Approximate values from a learned model for possibly hypothetical materials (not first-principles results):

At the ML-DFT-r2SCAN level, the (1 0 1) face of defect chalcopyrite HgAl2Te4 shows a specific surface energy of 0.38 J/m^2. At the ML-r2SCAN and r2SCAN+rVV10 level, RbSrNbS4 (P21/m) shows an optical dielectric constant of 4.21.